## K3IrO4 (I4/mmm)
ML-r2SCAN results
hole effective mass: 9.8 m_e

## Rb4Bi2CdCl12 (R-3m)
ML-r2SCAN+rVV10 results
hole effective mass: 1.43 m_e

## C18H18N8NiO2 (P-1, No. 2)
ML-r2SCAN results
hole effective mass: 9.1 m_e

## TcCCl7 (P-1)
ML-r2SCAN+rVV10 results
hole effective mass: 14.9 m_e

## VHf4Sr23O32 (Cmmm, No. 65)
ML-r2SCAN results
hole effective mass: 41 m_e

## C20H18N4O4 (P-1, No. 2)
ML-r2SCAN+rVV10 results
hole effective mass: 8.2 m_e

## C20Li22N2GaO10S2 (P-1, No. 2)
ML-r2SCAN+rVV10 results
hole effective mass: 5.1 m_e

## GdTl3Br6 (C2, No. 5)
ML-r2SCAN+rVV10 results
hole effective mass: 1.26 m_e

## C14H12CuN8S2 (C2/c, No. 15)
ML-r2SCAN+rVV10 results
hole effective mass: 12.1 m_e

## GdNa3I6BrCl3 (P31m, No. 157)
ML-r2SCAN+rVV10 results
hole effective mass: 1.65 m_e

## SnCdAg2Te4 (Pc, No. 7)
ML-r2SCAN results
hole effective mass: 0.57 m_e

## In2Ca2O5 (Ima2, No. 46)
ML-r2SCAN+U results
hole effective mass: 0.87 m_e